CaZrSb2 (Pbca) / ML-evGW0 / predicted band gap 0.26 eV
amorphous Se90Y10 oxide / an ML model of a learned potential / density 3.78 g/cm³
lanthanum orthoferrite (Pbcm, No. 57), La vacancy (Vac(La)) diffusion, ion charge: 3, path: the easiest / ML-HSE06 on a learned potential's paths / migration barrier 2.96 eV
Cd3UN4 (Cmmm), (021) surface / ML-r2SCAN / ionization energy 4.23 eV
C₁₄H₂₆CdNb₂O₁₄S₂ (P1̄, No. 2) / ML-r2SCAN+rVV10 / hole mass 9.5 m_e
NdOs₄Mn₁₂ intermetallic (Im3̄, No. 204), pair of Nd_Mn and Mn_Nd antisite defects, charge: 0 / ML-r2SCAN / energy to exchange two nearby atoms 1.95 eV
TmZrRuIr intermetallic (F4̄3m, No. 216), (331) surface plane / ML-r2SCAN / surface energy 2.08 J/m2
SrS (100) covered by GaO₂H (100) / ML-r2SCAN+rVV10 with HSE06 band edges / valence offset (film less substrate) -3.06 eV